Estimates, from a fitted model

For each compound: ML-estimated direct band-gap energy [eV]; ML-estimated energy of formation [eV per atom]; ML-estimated static dielectric constant ε(0)
TeS, 1.5, 0.00, 19
K2AgBiBr4.44I1.56, 2.5, -1.11, 13
Lu6Zn3SnS14, 2.8, -1.74, 13
BeAs2 (space group P41212), 1.7, -0.25, 11
Cs4V2AsPd2C5, 2.2, -0.17, 10
Ge0.72Sn0.28S, 1.4, -0.41, 26
Sn0.8Ge0.2S, 1.4, -0.49, 29
InAgTeS, 1.2, -0.40, 11
Cs2AgBiBr0.53I5.47, 1.9, -0.99, 13
Nb0.5Hf0.5N0.5O1.5, 2.8, -2.84, 25
Rb3N, 0.9, 0.08, 8
BiSeCl (space group Pnma), 1.8, -0.66, 38
Sr2CuBiO8, 2.0, -1.51, 12
Ni0.94Cr0.06WO4, 2.8, -1.97, 13
Li2O0.2S0.8, 5.1, -1.59, 8
rhombohedral Mn4Ni2O11 (space group R3c), 1.6, -1.65, 16
Rb9HfTl4Bi3S13, 2.3, -0.98, 17
Ca3Ag2Sn2Se8, 1.8, -1.08, 17
P3CoO8, 4.0, -2.24, 5.6
PbNi2O4, 1.3, -1.16, 13
Ge0.38Sn0.62S, 1.4, -0.48, 25
ZnHfN2, 3.5, -1.20, 32
Ge0.92Ga0.08Se, 1.3, -0.30, 20
EuPtO3, 1.0, -2.07, 16